Values estimated by a neural network for real and hypothetical materials:

[ML-r2SCAN with HSE06 band edges] trichromium silicide on top of 6H-SiC(000-1) (remark: this method failed a lab check): φ_Bn = 1.1 eV
[ML-r2SCAN with HSE06 band edges] AgZn on top of H-terminated diamond(100) (remark: this method failed a lab check): φ_Bn = 4.9 eV
[ML-r2SCAN with HSE06 band edges] Mg3La on Ge(111) (remark: this method failed a lab check): φ_Bn = 0.5 eV
[ML-r2SCAN with HSE06 band edges] ErPt2 on CdZnTe2(110) (remark: this method failed a lab check; 4f levels left out): φ_Bn = 0.5 eV
[ML-r2SCAN with HSE06 band edges] LaRu2 on top of aluminum nitride (10-10) (remark: this method failed a lab check): φ_Bn = 2.9 eV
[ML-r2SCAN with HSE06 band edges] ZrNi3 on top of F-terminated diamond(100) (remark: this method failed a lab check): φ_Bn = 0.8 eV
[ML-r2SCAN with HSE06 band edges] Rh5In3 on top of Ga2AsSb(001) (remark: this method failed a lab check): φ_Bn = 0.2 eV
[ML-r2SCAN with HSE06 band edges] zirconium disilicide on top of AlGaN2(0001) (remark: this method failed a lab check): φ_Bn = 1.1 eV